According to ML-r²SCAN, monoclinic Ca2GaTaO6 [No. 12] has a low-frequency dielectric constant of 27.7. At the ML-r²SCAN+rVV10 level, triclinic C7H8N2O2 [No. 2] shows a low-frequency dielectric constant of 4.23. According to ML-r²SCAN, trigonal Be35MoO36 [No. 156] has a low-frequency dielectric constant of 7.7. At the ML-r²SCAN and r²SCAN+rVV10 level, triclinic BaAg2SiSe3S [No. 1] shows a low-frequency dielectric constant of 11.6. At the ML-r²SCAN and r²SCAN+rVV10 level, tetragonal Ga2AlAs3 [No. 119] shows a low-frequency dielectric constant of 12.1. According to ML-r²SCAN+rVV10, tetragonal Tl3Ce2BiS6 [No. 78] has a low-frequency dielectric constant of 30.0. At the ML-r²SCANh level, Ag2BeSnTe4 [I-4] shows a low-frequency dielectric constant of 11.5. According to ML-r²SCAN, monoclinic AlScO2S [No. 14] has a low-frequency dielectric constant of 12.2. At the ML-r²SCAN and HSE06 level, orthorhombic Li5BO4 [No. 61] shows a low-frequency dielectric constant of 6.8. At the ML-r²SCAN level, hexagonal Ca3Gd3Mg3B5Mo15O39 [No. 186] shows a low-frequency dielectric constant of 12.8. According to ML-r²SCAN and r²SCAN+rVV10, C22H24CuN6O10 [P-1] has a low-frequency dielectric constant of 4.34. According to ML-r²SCAN, SrHfGe3O9 [P-6c2] has a low-frequency dielectric constant of 9.2. According to ML-r²SCAN, KHfF5 [Cmce] has a low-frequency dielectric constant of 8.1. According to ML-r²SCAN and r²SCAN+rVV10, orthorhombic SiSnGeSe6 [No. 72] has a low-frequency dielectric constant of 8.3. According to ML-r²SCAN+U and HSE06, triclinic La2MnPO6 [No. 1] has a low-frequency dielectric constant of 21.3. According to ML-r²SCAN and r²SCAN+rVV10, K4Zn3Cd3Si5S20 [Cmc21] has a low-frequency dielectric constant of 7.9. At the ML-r²SCANh level, triclinic Ca4TiN4 [No. 2] shows a low-frequency dielectric constant of 14.7. According to ML-r²SCAN, monoclinic potassium dodecahydrododecaborate (K2B12H12) [No. 15] has a low-frequency dielectric constant of 4.20. At the ML-r²SCAN level, SrBe2P2 [I4/mmm] shows a low-frequency dielectric constant of 18.1. According to ML-r²SCAN+U and HSE06, monoclinic MnSnGeO5 [No. 15] has a low-frequency dielectric constant of 12.0. According to ML-r²SCAN+U and HSE06, cubic Ba2MnTeO6 [No. 225] has a low-frequency dielectric constant of 17.3. According to ML-r²SCANh, hexagonal Ba3MgAs2O9 [No. 194] has a low-frequency dielectric constant of 14.7. According to ML-r²SCAN, rhombohedral magnesium niobate (MgNb2O6) [No. 146] has a low-frequency dielectric constant of 29.1. According to ML-r²SCAN+rVV10 and PBEsol+U, SnCaMnTe3 [Cmcm] has a low-frequency dielectric constant of 34.7. According to ML-PBEsol+U, tetragonal ScNi3SbW3O16 [No. 109] has a low-frequency dielectric constant of 21.0. According to ML-r²SCAN+rVV10 and PBEsol+U, triclinic ordered YSi0.5Ge0.5NiBiS6 [No. 2] has a low-frequency dielectric constant of 18.8. According to ML-r²SCAN and r²SCAN+rVV10, tetragonal zinc gallium selenide (ZnGa2Se4) [No. 111] has a low-frequency dielectric constant of 9.9. According to ML-r²SCAN, CaHg2O3 [P63/mcm] has a low-frequency dielectric constant of 9.5. At the ML-r²SCAN level, orthorhombic Zn(OH)I [No. 62] shows a low-frequency dielectric constant of 7.6. At the ML-r²SCAN+U, with HSE06's ε∞ level, triclinic Mn4O3(SO4) [No. 1] shows a low-frequency dielectric constant of 9.1. According to ML-r²SCAN, orthorhombic CaAg2GeF8 [No. 65] has a low-frequency dielectric constant of 6.51. According to ML-r²SCAN and r²SCAN+rVV10, triclinic selenium monoxide (SeO) [No. 1] has a low-frequency dielectric constant of 8.6.